1. Tl4Te7S (space group P1, no. 1): ML-r2SCAN+rVV10 compression modulus 20.6 GPa